Learned estimates of DFT results for possibly hypothetical materials (not first-principles results)

When CdAlCrS4 (space group Imma, no. 74) is calculated with ML-HSE06 hybrid DFT, the refractive index is 2.53.
When VTeO4 (space group P21/c, no. 14) is calculated with ML-r2SCAN+U+rVV10 and HSE06, the refractive index is 2.09.
We ran ML-r2SCANh, of the electrons alone, at long wavelengths on La3GeN4At (space group Pnma, no. 62) and found that its refractive index is 2.54.
When ZnNiRh4F16 (space group Cm, no. 8) is calculated with ML-r2SCAN and r2SCAN+rVV10, the refractive index is 1.89.
We ran ML-r2SCAN meta-GGA on Ta2Fe3AlSb (space group R3m) and found that its refractive index is 5.02.
When SiGe5Bi8O24 (space group Amm2, no. 38) is calculated with ML-r2SCAN meta-GGA, the refractive index is 2.14.
When Sr2La(BO3)2Cl (space group P21/m, no. 11) is calculated with ML-r2SCAN meta-GGA, the refractive index is 1.75.
We ran ML-HSE06 hybrid DFT on NiHfF6 (space group R-3, no. 148) and found that its refractive index is 1.482.
We ran ML-HSE06 hybrid DFT on Mg3Fe4V6O24 (space group P-1, no. 2) and found that its refractive index is 2.03.
We ran ML-B3LYP, of the electrons alone, at long wavelengths on Ti2SnO6 (space group P-31m) and found that its refractive index is 2.29.
We ran ML-r2SCAN and r2SCAN+rVV10 on Cu6P2Se5S3 (space group Pm, no. 6) and found that its refractive index is 3.25.
When BaAgSeF (space group P4/nmm, no. 129) is calculated with ML-HSE06 hybrid DFT, the refractive index is 2.21.
When NaCdCrS3 (space group Pnma, no. 62) is calculated with ML-r2SCAN+rVV10 and HSE06, the refractive index is 2.45.
When BaGeF6 (space group P21/c) is calculated with ML-r2SCAN meta-GGA, the refractive index is 1.497.
We ran ML-r2SCANh, of the electrons alone, at long wavelengths on ScTaCo2Sb2 (space group I-42d, no. 122) and found that its refractive index is 4.09.
We ran ML-HSE06 hybrid DFT on MgCuO2 (space group P3m1, no. 156) and found that its refractive index is 1.98.
When RbH2AsS4 (space group Fdd2, no. 43) is calculated with ML-HSE06 hybrid DFT, the refractive index is 1.89.
When ZnSnF6 (space group P-1, no. 2) is calculated with ML-PBEsol+U, the refractive index is 1.529.
We ran ML-r2SCAN meta-GGA on Sr3NbBiS2O13 (space group P-3m1, no. 164) and found that its refractive index is 1.91.
We ran ML-HSE06 hybrid DFT on Rb3Bi(IO3)6 (space group P-1) and found that its refractive index is 1.87.
We ran ML-r2SCAN+U and HSE06 on ZrThF6 (space group Fm-3m, no. 225) and found that its refractive index is 1.72.
When Ba7Ti3ZnTe3O20 (space group C2/c, no. 15) is calculated with ML-HSE06 hybrid DFT, the refractive index is 2.10.
When Mg2CdZnSi3P6S (space group P1, no. 1) is calculated with ML-r2SCANh, of the electrons alone, at long wavelengths, the refractive index is 2.73.
We ran ML-r2SCANh, of the electrons alone, at long wavelengths on Ca4MgO5 (space group I4, no. 79) and found that its refractive index is 1.83.